| Formula | Space group | Theory | Remark | Top optical phonon [cm-1] |
|---|---|---|---|---|
| Cs$_{12}$SrMnIr$_3$F$_{30}$ | No. 2 | ML-r2SCANh | without LO-TO splitting | 611 |
| InCo(CN)$_6$ | No. 194 | ML-DFT-r2SCAN | without LO-TO splitting | 2374 |
| MnP$_2$O$_7$ | No. 4 | ML-r2SCAN0 | without LO-TO splitting | 1278 |
| BaSr(SeO$_4$)$_2$ | No. 148 | ML-DFT-r2SCAN | without LO-TO splitting | 887 |
| Pr3GaO6 | Cmc21 | ML-DFT-r2SCAN | without LO-TO splitting | 640 |
| AgAuF$_4$ | No. 140 | ML-DFT-r2SCAN | without LO-TO splitting | 546 |
| perovskite DyMnO$_3$ | - | ML-r2SCAN+U | without LO-TO splitting | 622 |
| Rb$_3$Sc$_2$NpS$_6$ | No. 12 | ML-r2SCAN+rVV10 | without LO-TO splitting | 316 |
| Mg$_2$CdMo$_9$Se$_{12}$ | No. 14 | ML-DFT-r2SCAN | without LO-TO splitting | 330 |
| La8HfBi4Te8 | I-42d | ML-DFT-r2SCAN | without LO-TO splitting | 153 |
| SrMg$_3$(P$_2$O$_7$)$_2$ | No. 14 | ML-r2SCAN+U | without LO-TO splitting | 1231 |
| Cr$_3$Ta$_2$C$_4$ | No. 12 | ML-DFT-r2SCAN | without LO-TO splitting | 773 |
| Na3CFe2(PO4)3 | P-1 | ML-r2SCAN+U | without LO-TO splitting | 1348 |
| Cd$_2$AgTeI$_4$ | No. 4 | ML-DFT-r2SCAN | without LO-TO splitting | 176 |
| GeO$_2$N$_2$ | No. 166 | ML-r2SCAN+rVV10 | without LO-TO splitting | 2369 |
| Cd5TeS4 | P213 | ML-r2SCAN+rVV10 | without LO-TO splitting | 297 |
| FeO(OH) | No. 31 | ML-r2SCAN+U | without LO-TO splitting | 3078 |
| LaMn$_3$Ga$_4$B$_{12}$ | No. 204 | ML-r2SCAN+U | without LO-TO splitting | 958 |
| CdFe$_2$Te$_4$ | No. 4 | ML-r2SCAN+rVV10 | without LO-TO splitting | 240 |
| PtSb$_5$ | No. 191 | ML-DFT-r2SCAN | without LO-TO splitting | 172 |
| Sr$_3$Ca$_5$Ta$_2$O$_{13}$ | No. 12 | ML-DFT-r2SCAN | without LO-TO splitting | 747 |
| Mg$_2$CdTe$_3$ | No. 9 | ML-DFT-r2SCAN | without LO-TO splitting | 261 |
| ZnMnF$_5$ | No. 115 | ML-r2SCAN+U | without LO-TO splitting | 629 |
| MnFe4CuO8 | P41 | ML-r2SCAN+U | without LO-TO splitting | 663 |
| Na$_4$Mn$_3$Fe$_4$CoF$_{24}$ | No. 150 | ML-r2SCAN+U | without LO-TO splitting | 558 |
| Ca2MgBiN | P4/mmm | ML-DFT-r2SCAN | without LO-TO splitting | 387 |
| NdVCu$_4$MoO$_7$ | No. 81 | ML-DFT-r2SCAN | without LO-TO splitting | 732 |
| RhBi | No. 129 | ML-DFT-r2SCAN | without LO-TO splitting | 191 |
| WOI$_2$ | No. 221 | ML-PBEsol+U | without LO-TO splitting | 425 |
| SrLa2MgS5 | I4/mcm | ML-DFT-r2SCAN | without LO-TO splitting | 425 |
| GdBi2O4Cl | Cm | ML-DFT-r2SCAN | without LO-TO splitting | 544 |
| K$_2$AuAs | No. 12 | ML-DFT-r2SCAN | without LO-TO splitting | 212 |